Task: estimate the ML-r2SCAN result for dilute-limit K incorporation in Y (P6/mmm).
Answer: heat of solution from its element 1.15 eV

Q: What does ML-r2SCAN give for dilute-limit Te incorporation in La (P6₃/mmc)?
A: The heat of solution from its element is -2.41 eV.

Task: estimate the ML-r2SCAN result for dilute-limit Sc incorporation in bcc W.
Answer: heat of solution from its element 0.17 eV

Q: What does ML-r2SCAN give for a dilute Si solute in Nb (Im-3m)?
A: The heat of solution from its element is -1.10 eV.

Task: estimate the ML-r2SCAN result for dilute-limit Ru incorporation in bcc Mo.
Answer: heat of solution from its element 0.60 eV

Q: What does ML-r2SCAN give for dilute-limit Ru incorporation in fcc Rh?
A: The heat of solution from its element is 0.11 eV.

Q: What does ML-r2SCAN give for dilute-limit Si incorporation in Au (Fm3̄m)?
A: The heat of solution from its element is 0.98 eV.

Task: estimate the ML-r2SCAN result for a dilute W solute in Pt (Fm-3m).
Answer: heat of solution from its element -1.91 eV

Task: estimate the ML-r2SCAN result for a dilute Te solute in Ir (P63/mmc).
Answer: heat of solution from its element 2.65 eV

Task: estimate the ML-r2SCAN result for dilute-limit Au incorporation in Re (Im3̄m).
Answer: heat of solution from its element 1.25 eV

Task: estimate the ML-r2SCAN result for dilute-limit Cu incorporation in Te (I4₁/amd).
Answer: heat of solution from its element 0.21 eV

Task: estimate the ML-r2SCAN result for a dilute Sc solute in Pd (Fm-3m).
Answer: heat of solution from its element -3.69 eV

Task: estimate the ML-r2SCAN result for dilute-limit Al incorporation in fcc Cu.
Answer: heat of solution from its element -0.76 eV

Q: What does ML-r2SCAN give for a dilute Ga solute in Al (Fm-3m)?
A: The heat of solution from its element is 0.30 eV.

Task: estimate the ML-r2SCAN result for dilute-limit Pd incorporation in omega-Hf.
Answer: heat of solution from its element -0.34 eV

Q: What does ML-r2SCAN give for dilute-limit Cu incorporation in body-centered tetragonal In?
A: The heat of solution from its element is 0.77 eV.

Task: estimate the ML-r2SCAN result for dilute-limit Ir incorporation in Zr (P6₃/mmc).
Answer: heat of solution from its element -0.59 eV

Task: estimate the ML-r2SCAN result for dilute-limit Sc incorporation in bcc Ru.
Answer: heat of solution from its element -0.89 eV

Q: What does ML-r2SCAN give for dilute-limit Ir incorporation in α-Cr?
A: The heat of solution from its element is 0.01 eV.